Neural-network predictions for materials that may not exist (not first-principles results):

Task: estimate the ML model of a dielectric-dependent hybrid + SOC result for K0.5Na0.5TaO3/Ba0.5Pb0.5TiO3 on YInO3(001) (remark: this method failed a lab check).
Answer: valence band offset of K₀.₅Na₀.₅TaO₃ with respect to Ba₀.₅Pb₀.₅TiO₃ -0.9 eV

Q: What does ML-r2SCAN+rVV10 give for Ba₂TmInSe₅ in No. 36?
A: The static εr is 13.

Q: What does ML-r2SCAN+rVV10 give for Sb(0001) on PbF2(111) (fluorite structure) (remark: this method failed a lab check)?
A: The interface separation energy is 0.3 J/m^2.

Task: estimate the ML-r²SCAN result for a Mn₃Pt/amorphous silica gate stack (remark: a learned potential made the glass).
Answer: unrelaxed work of separation 0.9 J/m^2

Task: estimate the ML-r2SCAN with HSE06's shift result for amorphous As17Zr8Se64S11 (remark: a learned potential made the glass; this method failed a lab check).
Answer: predicted optical band gap (Tauc) 1.5 eV

Q: What does ML-r2SCAN+rVV10 give for AgMg(110) on SiO2(0001) (quartz structure) (remark: this method failed a lab check)?
A: The interface separation energy is 0.2 J/m^2.

Q: What does ML-r²SCAN give for a-Si₂₁.₆Sr₁₁.₄La₄.₉O₆₂ (remark: a learned potential made the glass)?
A: The per-atom formation energy is -3.2 eV/atom.

Task: estimate the ML-r²SCAN result for the (100) surface of Ag2InS3 in Cc.
Answer: work function 5.9 eV